Approximate values: calculated results with some random noise added.

For F-43m SiC(110) on F-43m BN(110), the ΔE$_{v}$ (SiC relative to BN) expected from approximate r2SCAN+rVV10 with HSE06 band edges is 1.14 eV.
Our approximate r2SCAN+rVV10 with HSE06 band edges estimate of the ΔE$_{v}$ (ZnV$_{2}$O$_{6}$ relative to InN) for a film of ZnV$_{2}$O$_{6}$(10$\bar{1}$) on InN(10$\bar{1}$0) is about -1.5 eV.
The ΔE$_{v}$ (La$_{2}$Hf$_{2}$O$_{7}$ relative to MoO$_{3}$) for a film of La$_{2}$Hf$_{2}$O$_{7}$(110) on MoO$_{3}$(100), according to approximate r2SCAN+rVV10 with HSE06 band edges, is about 1.58 eV.
Note on a film of BiF$_{3}$(101) on Ge$_{4}$As$_{2}$Te$_{7}$(0001): ΔE$_{v}$ (BiF$_{3}$ relative to Ge$_{4}$As$_{2}$Te$_{7}$) with approximate r2SCAN+rVV10 with HSE06 band edges is -4.56 eV.
As for a film of WSe$_{2}$(0001) on MgBr$_{2}$(0001), the ΔE$_{v}$ (WSe$_{2}$ relative to MgBr$_{2}$) with approximate r2SCAN+rVV10 with HSE06 band edges comes out at 2.1 eV.
Next is a film of cubic GaN(110) on SrMg$_{2}$Bi$_{2}$(10$\bar{1}$1), where approximate r2SCAN+rVV10 with HSE06 band edges puts the ΔE$_{v}$ (GaN relative to SrMg$_{2}$Bi$_{2}$) at -2.0 eV.
For a film of rhombohedral CuAlO$_{2}$(01$\bar{1}$2) on rhombohedral InSe(0001), we find the approximate r2SCAN+rVV10 with HSE06 band edges ΔE$_{v}$ (CuAlO$_{2}$ relative to InSe) to be -0.36 eV.
For a system consisting of Fd-3m ZnCr2O4(100) on I4/m Ba2CaWO6(001), the approximate r2SCAN+rVV10 with HSE06 band edges ΔE$_{v}$ (ZnCr$_{2}$O$_{4}$ relative to Ba$_{2}$CaWO$_{6}$) is 0.2 eV.
The table lists the approximate r2SCAN+rVV10 with HSE06 band edges ΔE$_{v}$ (RbNdS$_{2}$ relative to WSe$_{2}$) for a film of RbNdS$_{2}$(0001) on WSe$_{2}$(0001) (remark: 4f levels left out) as 0.94 eV.
The approximate r2SCAN+rVV10 with HSE06 band edges prediction for the ΔE$_{v}$ (MgRh$_{2}$O$_{4}$ relative to ZrS$_{3}$) of a film of MgRh$_{2}$O$_{4}$(110) on ZrS$_{3}$(001) is about 0.5 eV.
For a film of SrCu$_{2}$O$_{2}$(100) on rhombohedral MoS$_{2}$(0001), the approximate r2SCAN+rVV10 with HSE06 band edges ΔE$_{v}$ (SrCu$_{2}$O$_{2}$ relative to MoS$_{2}$) is -0.2 eV.
We report the approximate r2SCAN+rVV10 with HSE06 band edges ΔE$_{v}$ (GaP relative to ZrO$_{2}$) for a film of GaP(100) on tetragonal ZrO$_{2}$(100) as 3.08 eV.
In the case of Fdd2 PtF4(100) on R-3 In6WO12(0001), the ΔE$_{v}$ (PtF$_{4}$ relative to In$_{6}$WO$_{12}$) from approximate r2SCAN+rVV10 with HSE06 band edges is -1.66 eV.
Evaluating the ΔE$_{v}$ (Zn$_{2}$V$_{2}$O$_{7}$ relative to HfZrO$_{4}$) for a film of Zn$_{2}$V$_{2}$O$_{7}$(110) on triclinic HfZrO$_{4}$(110) [baddeleyite (110)] with approximate r2SCAN+rVV10 with HSE06 band edges gives -0.33 eV.
Modelling a film of AlGaAs$_{2}$(112) [zincblende (110)] on HfPdSn(110) with approximate r2SCAN+rVV10 with HSE06 band edges, one finds that the ΔE$_{v}$ (AlGaAs$_{2}$ relative to HfPdSn) is -0.24 eV.
Based on approximate r2SCAN+rVV10 with HSE06 band edges, the ΔE$_{v}$ (NiSi$_{3}$P$_{4}$ relative to SnO) for a film of NiSi$_{3}$P$_{4}$(100) on SnO(001) is estimated at about -0.62 eV.
Density functional theory with approximate r2SCAN+rVV10 with HSE06 band edges puts the ΔE$_{v}$ (LaAlO$_{3}$ relative to MoS$_{2}$) for a film of rhombohedral LaAlO$_{3}$(0001) on hexagonal MoS$_{2}$(0001) at about -1.05 eV.
Here the ΔE$_{v}$ (CdCN$_{2}$ relative to PbSe) for R-3m CdCN2(01-12) on Fm-3m PbSe(110) is given by approximate r2SCAN+rVV10 with HSE06 band edges as -0.70 eV.
